Surrogate-model predictions

formula & space group & case & method & result \\
\hline
Sc2O3 & - & Re_i, q = +3, bixbyite & ML-r2SCAN & energy barrier for diffusion (excluding formation) 2.31 eV \\
Y2O3 & Ia-3 & Mn hopping via vacancies, bixbyite, on Y's site, paired with a vacancy of Y, charge -4 & ML-r2SCAN & migration barrier 2.2 eV \\
LaAlO3 & R-3c & mobile interstitial Zr, q = +4, rhombohedral & ML-r2SCAN & migration enthalpy 2.31 eV \\
ZnTe & F-43m & S_int^+2, zinc-blende & ML-predicted r2SCAN & kinetic barrier to long-range diffusion 0.93 eV \\
α-quartz SiO$_{2}$ & - & migration of the vanadium interstitial, q = +3 & ML-r²SCAN & migration barrier 0.55 eV \\
WS2 & - & Sn interstitial carrying total charge +2, bulk 2H & estimated HSE06 & energy barrier for diffusion (excluding formation) 1.52 eV \\
bixbyite In2O3 & - & interstitial Ni in the 0 charge state & estimated r2SCAN & rate-limiting migration barrier 1 eV \\
BAs & F-43m & vacancy-mediated Cu_B (V_B partner) with charge -1, zinc-blende & ML-predicted r2SCAN & migration energy 3.46 eV \\
fluorite-type CoSi2 & - & vacancy-mediated Be_Si (V_Si partner) & estimated r2SCAN & diffusion barrier 1.56 eV \\
zinc-blende GaSb & - & substitutional Ca on the Ga sublattice diffusing with a Ga vacancy with charge +2 & ML-r2SCAN & kinetic barrier to long-range diffusion 1.76 eV \\
La2O3 & - & Co on interstitial sites with charge +3, hexagonal & estimated HSE06 & migration barrier 1.37 eV \\
rhombohedral LiTaO3 & - & -1 state of diffusing Au interstitials & ML-estimated HSE06 & rate-limiting migration barrier 1.25 eV \\
zinc-blende InP & - & diffusing Al interstitials, q = +3 & ML-estimated r2SCAN & migration enthalpy 1.47 eV \\
germanium & - & Ti_Ge bound to a nearest-neighbour Ge vacancy carrying total charge +1 & surrogate HSE06 & activation energy for migration 1.54 eV \\
SiC & F-43m & vanadium migration by the interstitial mechanism, 3C, charge +3 & estimated r2SCAN & migration barrier 2.91 eV \\
hafnon, HfSiO4 & - & interstitial C atom carrying total charge +2 & ML-estimated r2SCAN & migration barrier 1.69 eV \\